# Machine-learning estimates for known or invented materials (not calculations)

Calculations on Si0.76Zr0.24O0.43N1.05 glass with ML-r2SCAN+rVV10 (remark: a learned potential made the glass) yield an E-modulus of 176 GPa.
With ML-r2SCAN, we obtain for non-crystalline Fe49Co24W10B17 (at.%) (remark: a learned potential made the glass; the modulus is about 15% above a fully relaxed glass's) an E-modulus of 178 GPa.
Calculations on Hf14As14Sb21Te51 glass (at.%) with ML-r2SCAN+rVV10 (remark: a learned potential made the glass) yield an E-modulus of 26 GPa.
Calculations on non-crystalline Zr39Al30Pt20Sn11 (at.%) with ML-r2SCAN (remark: a learned potential made the glass; the modulus is about 15% above a fully relaxed glass's) yield an E-modulus of 111 GPa.